Neural-network predictions for known or invented materials

## CuTmO2 [P21212, #18]
ML-r2SCAN, quasi-harmonic to first order results
direction-averaged linear expansion coefficient α_L(300 K) computed with the r2SCAN functional: 3.5 10⁻⁶/K

## ScIr [Pm-3m, #221]
ML-r2SCAN, quasi-harmonic to first order results
direction-averaged linear expansion coefficient α_L(300 K) computed with the r2SCAN functional: 7.6 10⁻⁶/K

## cubic aluminium antimonide
ML-r2SCAN+rVV10, quasi-harmonic to first order results
direction-averaged linear expansion coefficient α_L(300 K) computed with the r2SCAN functional: 4.4 10⁻⁶/K

## VCu3 [Pm-3m, #221]
ML-DFT (r2SCAN) results
average linear thermal expansion coefficient at 300 K: 13.0 10⁻⁶/K

## ordered Ca2Si0.5Ge0.5 [Pmna, #53]
ML-DFT (r2SCAN) results
average linear thermal expansion coefficient at 300 K: 14.5 10⁻⁶/K

## ThScLa2ZnSn [P-4m2, #115]
ML-r2SCAN, quasi-harmonic to first order results
direction-averaged linear expansion coefficient α_L(300 K) computed with the r2SCAN functional: 11.3 10⁻⁶/K

## LiZr4N5 [I4/m]
ML-r2SCAN, quasi-harmonic to first order results
direction-averaged linear expansion coefficient α_L(300 K) computed with the r2SCAN functional: 7.9 10⁻⁶/K

## dicadmium stannate [I-42m, #121]
ML-r2SCAN+rVV10, quasi-harmonic to first order results
direction-averaged linear expansion coefficient α_L(300 K) computed with the r2SCAN functional: 1.7 10⁻⁶/K

## BaV3NS4 [Pmmn, #59]
ML-r2SCAN, quasi-harmonic to first order results
direction-averaged linear expansion coefficient α_L(300 K) computed with the r2SCAN functional: 10.3 10⁻⁶/K

## Hf2GaAs3 [Cm, #8]
ML-DFT (r2SCAN) results
average linear thermal expansion coefficient at 300 K: 10.1 10⁻⁶/K

## Pr4AlSi3 [Amm2]
ML-DFT (r2SCAN) results
average linear thermal expansion coefficient at 300 K: 9.9 10⁻⁶/K

## TaNiGe [Pnma, #62]
ML-r2SCAN, quasi-harmonic to first order results
direction-averaged linear expansion coefficient α_L(300 K) computed with the r2SCAN functional: 8.4 10⁻⁶/K